Surrogate-model predictions

Formula; Functional; Remark; Result
Pm-3m TaIr3(111) on P63/mmc K3P(0001); surrogate r2SCAN+rVV10; this method failed a lab check: work of separation; separation work 1.15 J m-2
P213 CoSi(100) on P63/mmc Os(0001); surrogate r2SCAN+rVV10; -; separation work 4.31 J m-2
TiAl-terminated Ti3AlN(111)/Os(0001) interface; surrogate r2SCAN+rVV10; this method has passed no lab check, and failed one on pairs that react; ideal work of separation (W_sep) 5.76 J m-2
tetragonal Ta3B2(111) on top of bcc W(110); surrogate r2SCAN+rVV10; -; separation work 5.59 J m-2
Fm-3m TiC(100) on Cmcm HfGe2(021); surrogate r2SCAN+rVV10; -; separation work 1.84 J m-2
MoSi2-type TaNi2(001) on top of Chevrel-phase Mo3Te4(10-11); surrogate r2SCAN+rVV10; -; separation work 2.2 J m-2
hexagonal ZrNi3(10-10) on top of hexagonal perovskite Ba5Ta4O15(0001); surrogate r2SCAN+rVV10; this method failed a lab check: work of separation; separation work 1.47 J m-2
fcc Pd(110) on top of L12 HfIr3(111); surrogate r2SCAN+rVV10; -; separation work 4.07 J m-2
orthorhombic TiGe2(111) on top of hexagonal BaAgSb(10-10); surrogate r2SCAN+rVV10; this method failed a lab check: work of separation; separation work 1.14 J m-2
cubic LaPb3(110) on top of orthorhombic Cs2P3(001); surrogate r2SCAN+rVV10; this method failed a lab check: work of separation; separation work 0.3 J m-2
tetragonal Zr2Si(101) on top of cubic MgAu(100); surrogate r2SCAN+rVV10; -; separation work 3.01 J m-2
Pm-3n Mo3Si(111) on Fm-3m SrF2(111); surrogate r2SCAN+rVV10; this method failed a lab check: work of separation; separation work 1.35 J m-2
cubic ZnSe(110) on top of tetragonal InGaP2(112) [zincblende (110)]; surrogate r2SCAN+rVV10; -; separation work 1.43 J m-2
Fm-3m Co2FeSi(110) on C2/c ZrMo2O8(001); surrogate r2SCAN+rVV10; this method failed a lab check: work of separation; separation work 1.72 J m-2
cubic KMgF3(110) on top of PuBr3-type DyCl3(010); surrogate r2SCAN+rVV10; -; separation work 0.22 J m-2
AlB2-type YSi2(11-20) on top of cubic PtAl(100); surrogate r2SCAN+rVV10; -; separation work 2.07 J m-2